monolayer WSSe (Se side down) on TaC(100) by ML-r2SCAN+rVV10 -> unrelaxed work of separation 0.54 J/m²